In2Al2SnTe4 (C2) / ML-DFT-r2SCAN / ε∞ (r2SCAN): 10
hexagonal La₈CoIn₃ (P6₃mc) / ML-DFT-r2SCAN / estimated band gap: 0.0 eV
amorphous Sn81In14Ga5 oxide / ML-r2SCAN+rVV10 (remark: a learned potential made the glass) / elastic modulus: 127 GPa
monoclinic Ir₂RhGa₈ (C2/m) / ML-DFT-r2SCAN / formation energy from the elements: -0.4 eV atom⁻¹
Hf₄CuSi₄ on Si(110), with interfacial Ga / ML-r2SCAN with HSE06 band edges (remark: this method failed a lab check) / Schottky barrier to the conduction band: 0.4 eV
cubic BeSe (F4̄3m) / ML-r2SCAN and HSE06 / low-frequency dielectric constant: 7
monoclinic Sn₄NaN₃(100) (Pm) / ML-r2SCAN+rVV10 / specific surface energy: 0.5 J/m2
tetragonal Na₁₄Li₇Sb₃O₁₈ (P4̄), at 300 K / ML-DFT-r2SCAN / isotopically pure lattice thermal conductivity: 1.9 W/mK
hexagonal DyPd₃Ge₂ (P6/mmm) / ML-DFT-r2SCAN (remark: 4f levels left out) / estimated band gap: 0.0 eV
PdTi7O16 (C2/c) / ML-DFT-r2SCAN / bulk modulus K: 215 GPa
Y on InP(001) / ML-DFT-r2SCAN / interface energy E_int: -3.7 J/m2
bilayer SP₂ / ML-r2SCAN+rVV10 (remark: this method failed a lab check) / work of adhesion (Wad): 0.28 J/m2
triclinic GdMoO₄Br (P1̄), point defect V_{Gd}, in the growth that favours it most / ML-r2SCAN with HSE06 band edges (remark: further charges may be stable) / formation energy ΔEf with the Fermi level at the center of the bandgap: 4.1 eV
trigonal SiO₂(011̄1) grown on ZrSiO₄(100) / ML-r2SCAN+rVV10 (remark: this method failed a lab check) / ideal work of separation (W_sep): 2.0 J/m2
ScZrTiOs3 (P4mm) / ML-DFT-r2SCAN / shear modulus of elasticity: 106 GPa
orthorhombic SmVSb₃ (Pbcm) / ML-DFT-r2SCAN (remark: without LO-TO splitting) / top zone-centre optical mode: 233 cm-1